Rough figures, taken from calculations and perturbed at random.

If approximate r2SCAN meta-GGA is used for Sn replacing Ga or In at the interface of In0.5Ga0.5As grown on InP(001) (impurity sheet density 0.72×10¹⁴ cm⁻²), the resulting dopant energy at the interface relative to that in bulk In0.5Ga0.5As is 0.04 eV.
The entry for C_Ge or C_Si at the Si0.75Ge0.25/Si(001) interface (impurity sheet density 1.69×10¹⁴ cm⁻²) (remark: the alloy is an ordered stand-in) records the approximate r2SCAN meta-GGA E(impurity at interface) − E(impurity in bulk Si) as about -0.09 eV.
When B substituting for Ge at the interface between GaAs and the Ge(001) substrate (impurity sheet density 1.55×10¹⁴ cm⁻²) is treated with approximate r2SCAN meta-GGA, the E(impurity at interface) − E(impurity in bulk Ge) is 0.0 eV.
The approximate r2SCAN meta-GGA number for the E(impurity at interface) − E(impurity in bulk Si) of N in place of Ge or Si at the interface of Si0.75Ge0.25 on Si(001) (0.84×10¹⁴ per cm²) (remark: another sort of site lies lower; the alloy is an ordered stand-in; a nearly equal site gives another shift) is about -0.14 eV.
Here the dopant energy at the interface relative to that in bulk GaAs for substitutional N on the As site at the AlAs/GaAs(001) interface (impurity sheet density 1.56×10¹⁴ cm⁻²) is given by approximate r2SCAN meta-GGA as about -1.2 eV.
Q: What is the approximate HSE06 hybrid DFT dopant energy at the interface relative to that in bulk In0.5Ga0.5P for an interstitial hydrogen atom at the interface of In0.5Ga0.5P grown on (001)-oriented GaAs (impurity sheet density 1.56×10¹⁴ cm⁻²)? A: about 0.03 eV.
The approximate r2SCAN meta-GGA data give the E(impurity at interface) − E(impurity in bulk Ge) for substitutional Zn on Ge or Si sites at the Ge/Si(001) interface (impurity sheet density 0.84×10¹⁴ cm⁻²) as 0.18 eV.
For the E(impurity at interface) − E(impurity in bulk Si) of Pb_Ge or Pb_Si at the Si0.5Ge0.5/Si(001) interface (impurity sheet density 1.69×10¹⁴ cm⁻²) (remark: the alloy is an ordered stand-in), approximate r2SCAN meta-GGA yields -0.04 eV.
The approximate r2SCAN meta-GGA result for the E(impurity at interface) − E(impurity in bulk Ge) of Bi in place of Ge or Si at the interface of Ge on Si(110) (1.59×10¹⁴ per cm²) is 0.0 eV.
